Values estimated by a neural network (not simulated directly):

SrGaP₃O₁₀ (P1), T = 300 K; ML-r2SCAN; median mean free path Λ of thermal energy carriers: 8.0 nm
Cs₂PaSe₃ (C2/m), T = 300 K; ML-r2SCAN+rVV10; median mean free path Λ of thermal energy carriers: 13.0 nm
K6NiSe4 (P63mc), at 300 K; ML-r2SCAN; median mean free path Λ of thermal energy carriers: 16.0 nm
Rb₃BiS₃ (P2₁3), T = 300 K; ML-r2SCAN+rVV10; median mean free path Λ of thermal energy carriers: 14.1 nm
MgAl₂SnO₆ (I4mm), T = 300 K; ML-r2SCAN; median mean free path Λ of thermal energy carriers: 101 nm
InBiTe₂ (R3m), T = 300 K; ML-r2SCAN+rVV10; median mean free path Λ of thermal energy carriers: 7.9 nm
BaZn₂N₂ (P3̄m1), T = 300 K; ML-r2SCAN; median mean free path Λ of thermal energy carriers: 16.6 nm
HfMg₂Al₂O₇ (P4₁22), T = 300 K; ML-r2SCAN; median mean free path Λ of thermal energy carriers: 143 nm
K₂Sn(NH₂)₆ (R3̄), T = 300 K; ML-r2SCAN; median mean free path Λ of thermal energy carriers: 16.0 nm
CoIn₂Se₄ (Fd3̄m), T = 300 K; ML-r2SCAN+U; median mean free path Λ of thermal energy carriers: 93 nm
MgBeTe₂ (Pmn2₁), T = 300 K; ML-r2SCAN; median mean free path Λ of thermal energy carriers: 112 nm
Al(TeO₃)I (P2₁/c), T = 300 K; ML-r2SCAN; median mean free path Λ of thermal energy carriers: 34.4 nm
MgHfCo₂Bi₂ (I4̄2d), T = 300 K; ML-r2SCAN; median mean free path Λ of thermal energy carriers: 56 nm
CaSrSiO₄ (Pnma), T = 300 K; ML-r2SCAN; median mean free path Λ of thermal energy carriers: 30.1 nm
Y₂NiReO₆ (P2₁/c), T = 300 K; ML-r2SCAN+U; median mean free path Λ of thermal energy carriers: 37 nm
K₂Ba₃Zn₂Sb₂S₁₀ (C2/m), T = 300 K; ML-r2SCAN+rVV10; median mean free path Λ of thermal energy carriers: 13.0 nm
Sr₂CaSb₂ (P3̄m1), T = 300 K; ML-r2SCAN+rVV10; median mean free path Λ of thermal energy carriers: 15.6 nm
Ra₂WO₃F₄ (Cc), T = 300 K; ML-r2SCAN; median mean free path Λ of thermal energy carriers: 9.0 nm
AgInSi₄Se₈ (F4̄3m), T = 300 K; ML-r2SCAN; median mean free path Λ of thermal energy carriers: 13.6 nm
ThV₃Cu₉S₁₃ (P6₃mc), T = 300 K; ML-r2SCAN; median mean free path Λ of thermal energy carriers: 65 nm
TcAgTi₂O₈ (I4̄), T = 300 K; ML-r2SCAN; median mean free path Λ of thermal energy carriers: 3.09 nm
BiAsSe₃ (Pnma), T = 300 K; ML-r2SCAN+rVV10; median mean free path Λ of thermal energy carriers: 11.2 nm
CaNiGe₂O₆ (C2/c), T = 300 K; ML-r2SCAN+U; median mean free path Λ of thermal energy carriers: 30.6 nm
Bi₂ZnO₄ (I4cm), T = 300 K; ML-r2SCAN; median mean free path Λ of thermal energy carriers: 29.4 nm
Lu2MnO2Se2 (P-4m2), at 300 K; ML-r2SCAN; median mean free path Λ of thermal energy carriers: 11.9 nm
LaI₃ (R3̄), T = 300 K; ML-r2SCAN+rVV10; median mean free path Λ of thermal energy carriers: 11.7 nm
ZnBe₃Te₄ (I4̄2m), T = 300 K; ML-r2SCAN+rVV10; median mean free path Λ of thermal energy carriers: 200 nm
Ca2MnSn2O8 (C2/m), at 300 K; ML-r2SCAN+U; median mean free path Λ of thermal energy carriers: 69 nm
CaNbO₂F₉ (P2₁/m), T = 300 K; ML-r2SCAN; median mean free path Λ of thermal energy carriers: 3.21 nm
Sr2CeSbO6 (C2/m), at 300 K; ML-r2SCAN+U; median mean free path Λ of thermal energy carriers: 9.1 nm
NaYSe₂ (R3̄m), T = 300 K; ML-r2SCAN; median mean free path Λ of thermal energy carriers: 15.6 nm
PtSn₈O₈ (Fm3̄m), T = 300 K; ML-r2SCAN; median mean free path Λ of thermal energy carriers: 80 nm